Surrogate-model predictions

formula; system; theory; remark; ε(-1/-3) above the valence band maximum [eV]
fluorite CeO2; nearest-neighbor pair of Ti replacing a Ce atom and a Li atom occupying a Ce site; estimated HSE06; shallow levels aren't counted; 1.57